According to ML-DFT (r2SCAN), the GdB6–AlN(0001) interface has a γ_int of 2.14 J m⁻².